README: all listed values are machine-learned estimates of what the stated method would give and should not be cited as calculations or measurements. Some random noise has been added.

The impurity-modified work of separation obtained with estimated r2SCAN+rVV10 for an interface holding Mg at 1.12 monolayer coverage between In(101) and Ti-ended Ti5Si3(0001) (Mn5Si3 structure) (remark: this method has passed no lab check, and failed one on pairs that react) is 1.55 J/m2.
The entry for Al3Sc(111) on 4H-type SiC(11-20) with B at 1/3 monolayer coverage trapped beneath the film (remark: not checked against measurements) records the estimated r2SCAN relaxed work of separation (impurity left on the energetically preferred surface) as 2.5 J/m2.
We consider a film of Mo(110) on PtSi(111) (MnP structure) with Cl at a dose of 6.8e14 cm^-2 at the interface (remark: not checked against measurements), for which the estimated r2SCAN relaxed separation energy per unit area is 0.1 J/m².
In this work, the interfacial work of separation for an overlayer of Tl(0001) on rhombohedral MoB2-type MoB2(01-12) with Cl at a coverage of 1.50 ML at the buried interface (remark: this method has passed no lab check, and failed one on pairs that react) at the estimated r2SCAN+rVV10 level is 2.2 J/m2.
Here the work of separation for Rh(001) deposited over a sheet density of 1.4e15 S atoms per cm² on β-gallia-type Ga2O3(100) (remark: not checked against measurements) is given by estimated r2SCAN as about 0.20 J/m2.
